Please note that all values here are machine-learned estimates of the indicated method's results, not actual calculations or measurements. Some random noise has been added.

What does ML-predicted r2SCAN+rVV10 give for the work of separation (relaxed, with the impurity staying on whichever surface gives the lower energy) of Cr(110) on rock salt-type NaF(001) with Mn impurities at 8.0e14 cm⁻² where the two meet (remark: this method failed a lab check: a work of adhesion's change between two substrates)? 1.2 J/m2.
For a pair of adjacent defects in rock-salt MgO comprising the Zn_i defect and the Sb_O substitutional defect (remark: all defects neutral), the ML-predicted HSE06 pairwise binding energy is about 6.3 eV.
The ML-predicted HSE06 result for the neutral-pair binding energy of the first-neighbour pair formed by the N interstitial and the Pt_i defect in GaN (P63mc) is 2.76 eV.
In the ML-predicted r2SCAN+rVV10 description of Pd(111) on HfO2(101) (tetragonal zirconia structure) with a sheet density of 1.3e15 S atoms per cm² trapped beneath the film (remark: this method failed a lab check: a work of adhesion's change between two substrates), the relaxed work of separation is about 0.3 J/m2.
Q: What is the ML-predicted HSE06 stepwise interstitial binding energy for one Zn atom in an interstitial position attached to a vacancy whose nearest neighbours include four Be in Si (remark: all defects neutral)? A: about 2.97 eV.
ML-predicted HSE06 binding energy (cost of moving the two defects far apart, all species neutral) for a pair of adjacent defects in diamond comprising vanadium on the C sublattice and one B atom in an interstitial position: 3.04 eV.
Turning to the Y_W substitutional defect immediately neighbouring Ta on the W sublattice in bulk 2H-WS2, the ML-predicted HSE06 binding energy (separated minus paired, all defects neutral) amounts to about 0.0 eV.
Going by ML-predicted HSE06, the neutral-pair binding energy (positive when the pair is more stable than its separate neutral parts) for the nearest-neighbour configuration of the Au_i defect and one Ta atom in an interstitial position in SiGe, ordered as zinc blende (the real alloy is random) should be 0.98 eV.
Modelling MoN(0001) (δ-MoN structure) coated with In(101), with S at a dose of 1.1e15 cm^-2 at the boundary (remark: this method has passed no lab check, and failed one on pairs that react) with ML-predicted r2SCAN+rVV10, one finds that the relaxed separation work (lower of the values for leaving the impurity on the film or on the substrate) is about 1.34 J/m2.
